Surrogate-model predictions

V3Si(100) (Pm-3n) deposited on MgSc2S4(100) (Fd-3m) / ML-estimated r2SCAN+rVV10 (remark: this method failed a lab check: work of separation) / work of separation per unit area 2.11 J m⁻²
Pm-3m HoTl(100) on Fm-3m BaSe(100) / ML-estimated r2SCAN+rVV10 (remark: this method failed a lab check: work of separation) / work of separation per unit area 0.95 J m⁻²
Bi(01-12) (R-3m) deposited on ZrGe(110) (Pnma) / ML-estimated r2SCAN+rVV10 / work of separation per unit area 1.27 J m⁻²
BaAg5(10-10) (P6/mmm) deposited on TaNi2(112) (I4/mmm) / ML-estimated r2SCAN+rVV10 / work of separation per unit area 2.64 J m⁻²
LiTl(110) (Pm-3m) deposited on NiMnSb(111) (F-43m) / ML-estimated r2SCAN+rVV10 / work of separation per unit area 1.86 J m⁻²
Ba2OTe(001) (P4/nmm) deposited on KH(100) (Fm-3m) / ML-estimated r2SCAN+rVV10 / work of separation per unit area 0.24 J m⁻²
C2/c Lu2SiO5(10-1) on R-3m SrNiF6(11-20) / ML-estimated r2SCAN+rVV10 / work of separation per unit area 1.08 J m⁻²
TbAs(100) (Fm-3m) deposited on AlP(110) (F-43m) / ML-estimated r2SCAN+rVV10 (remark: this method failed a lab check: work of separation) / work of separation per unit area 0.75 J m⁻²
TiSi2(010) (Cmcm) deposited on SrHg(100) (Pm-3m) / ML-estimated r2SCAN+rVV10 / work of separation per unit area 1.9 J m⁻²
TaNi3(001) (Pmmn) deposited on Mo3Ga(110) (Pm-3n) / ML-estimated r2SCAN+rVV10 / work of separation per unit area 4.48 J m⁻²
Cs2O(0001) (R-3m) deposited on GaSb(111)A (F-43m) / ML-estimated r2SCAN+rVV10 / work of separation per unit area 0.37 J m⁻²
C2/m SrBi2O4(100) on Fm-3m LiBr(110) / ML-estimated r2SCAN+rVV10 / work of separation per unit area 0.31 J m⁻²